{"formula": "LaScO₃/La₀.₅Y₀.₅ScO₃ heterojunction on a (001) KTa₀.₂₅Sb₀.₇₅O₃ substrate", "xc": "an ML model of a dielectric-dependent hybrid + spin-orbit coupling", "remark": "this method failed a lab check", "hole barrier from LaScO₃ into La₀.₅Y₀.₅ScO₃ [eV]": 0.0}